A fitted model's guesses for known or invented materials (not simulated directly).

When LiCdGaF6 (P-31c, #163) is calculated with ML-r²SCAN, the hole effective mass is 4.4 mₑ. We ran ML-r2SCAN+rVV10 on Sr2Sb2O2Te3 (C2/m, #12) and found that its hole effective mass is 0.208 mₑ. When FeGaV2O8 (C2/m) is calculated with ML-r2SCAN+U, the hole effective mass is 2.58 mₑ. We ran ML-r²SCAN on Ga2SnS5 (P21/c, #14) and found that its hole effective mass is 2.06 mₑ. When K3Ba2NpO6 (C2/m) is calculated with ML-r²SCAN, the hole effective mass is 24.9 mₑ. We ran ML-r2SCAN+rVV10 on ZnSnSiO5 (Pnna, #52) and found that its hole effective mass is 4.3 mₑ. We ran ML-r²SCAN on Zn2Ti5O12 (C2, #5) and found that its hole effective mass is 4.3 mₑ. We ran ML-r²SCAN on YScTe2S2 (P1, #1) and found that its hole effective mass is 0.49 mₑ. We ran ML-r2SCAN+U on Mn3Cu4Pd3O16 (C2/m, #12) and found that its hole effective mass is 4.4 mₑ. When Ca2MnInO5 (P21, #4) is calculated with ML-r2SCAN+U, the hole effective mass is 4.9 mₑ. When C5H11NO2 (Pnma, #62) is calculated with ML-r2SCAN+rVV10, the hole effective mass is 6.6 mₑ. We ran ML-r2SCAN+rVV10 on Si11H15F3O6S (P21, #4) and found that its hole effective mass is 3.8 mₑ. When C28H38Cl2Cu2N2P2PtS2 (P-1, #2) is calculated with ML-r2SCAN+rVV10, the hole effective mass is 17.4 mₑ. We ran ML-HSE06 with spin-orbit coupling where it matters, averaged at 300 K, over all directions on BaCd2O2 (I41/amd) and found that its average effective mass of holes with the HSE06 hybrid functional is 0.78 mₑ. When Ca3Sb3Se2O4F5 (C2/c, #15) is calculated with ML-r²SCAN, the hole effective mass is 1.17 mₑ. We ran ML-r2SCAN+rVV10 on C14H10O6Ta (I41md, #109) and found that its hole effective mass is 9.5 mₑ. When CaLa2Zn3P8N18 (I-4, #82) is calculated with ML-r²SCAN, the hole effective mass is 2.83 mₑ. We ran ML-r2SCAN+U on SrTiMnV3RuO15 (P-3m1, #164) and found that its hole effective mass is 5.7 mₑ. We ran ML-r2SCAN+U on Fe2Cu4Ni2F17 (Pmmn, #59) and found that its hole effective mass is 12.5 mₑ. When C9H10N2O4S (Pmn21, #31) is calculated with ML-r2SCAN+rVV10, the hole effective mass is 7.2 mₑ. We ran ML-r2SCAN+rVV10 on SrC4O4·3H2O (P-1) and found that its hole effective mass is 6.4 mₑ. We ran ML-r2SCAN+rVV10 on H2Te2O3F4 (Fdd2) and found that its hole effective mass is 6.0 mₑ. We ran ML-r2SCAN+U on NaLuCuO3 (Cmcm) and found that its hole effective mass is 2.68 mₑ. When Ag7MnV7SiF48 (C2/m, #12) is calculated with ML-r²SCAN, the hole effective mass is 8.8 mₑ. When CsTlHgF4 (P21/m) is calculated with ML-r2SCAN+rVV10, the hole effective mass is 2.47 mₑ. We ran ML-r²SCAN on Mg2Al2O5 (Pnn2) and found that its hole effective mass is 3.3 mₑ. We ran ML-r²SCAN on SbNiO3 (R-3, #148) and found that its hole effective mass is 2.77 mₑ. We ran ML-r²SCAN on KGeO(AsO4) (C2/c, #15) and found that its hole effective mass is 3.5 mₑ. When MgAlGaCl8 (P1, #1) is calculated with ML-r2SCAN+rVV10, the hole effective mass is 8.3 mₑ. When Sm2Sn2O7 (P21/c, #14) is calculated with ML-r²SCAN, the hole effective mass is 3.09 mₑ. When Sr2Mn3Fe(SeO4)6 (P1, #1) is calculated with ML-r2SCAN+U, the hole effective mass is 11.5 mₑ. When Y2O2(SeO3) (P21/c, #14) is calculated with ML-r²SCAN, the hole effective mass is 4.7 mₑ.